ZnTe/Al<sub>0.0625</sub>Ga<sub>0.9375</sub>Sb heterojunction (substrate: InP(001))
functional: ML-HSE06 + spin-orbit coupling
remark: this method failed a lab check
electron barrier from the first layer into the second: -0.51 eV

In0.125Al0.375Ga0.5N/In0.125Al0.5625Ga0.3125N on GaN(0001)
functional: ML-HSE06 + spin-orbit coupling
remark: this method failed a lab check
electron barrier from the first layer into the second: 0.21 eV

In<sub>0.125</sub>Ga<sub>0.875</sub>As/AlAs heterojunction (substrate: In<sub>0.1875</sub>Al<sub>0.8125</sub>As(001))
functional: ML-HSE06 + spin-orbit coupling
remark: this method failed a lab check
electron barrier from the first layer into the second: 0.35 eV

Cd<sub>0.625</sub>Mg<sub>0.375</sub>Se/ZnSe<sub>0.8125</sub>Te<sub>0.1875</sub> heterojunction (substrate: ZnSe<sub>0.5</sub>Te<sub>0.5</sub>(001))
functional: ML-HSE06 + spin-orbit coupling
remark: this method failed a lab check
electron barrier from the first layer into the second: 0.39 eV

Al<sub>0.375</sub>Ga<sub>0.625</sub>As<sub>0.1875</sub>Sb<sub>0.8125</sub>/In<sub>0.8125</sub>Ga<sub>0.1875</sub>P heterojunction (substrate: InP(001))
functional: ML-HSE06 + spin-orbit coupling
remark: this method failed a lab check
electron barrier from the first layer into the second: -0.62 eV

GaAs/Al<sub>0.25</sub>Ga<sub>0.75</sub>As<sub>0.625</sub>P<sub>0.375</sub> heterojunction (substrate: GaAs(110))
functional: ML-HSE06 + spin-orbit coupling
remark: this method failed a lab check
electron barrier from the first layer into the second: 0.29 eV

GaAs<sub>0.0625</sub>Sb<sub>0.9375</sub>/Al<sub>0.875</sub>Ga<sub>0.125</sub>As heterojunction (substrate: InP(001))
functional: ML-HSE06 + spin-orbit coupling
remark: this method failed a lab check
electron barrier from the first layer into the second: -0.22 eV

In<sub>0.25</sub>Ga<sub>0.75</sub>As<sub>0.3125</sub>Sb<sub>0.6875</sub>/InAs<sub>0.5625</sub>Sb<sub>0.4375</sub> heterojunction (substrate: GaSb(110))
functional: ML-HSE06 + spin-orbit coupling
remark: this method failed a lab check
electron barrier from the first layer into the second: -0.18 eV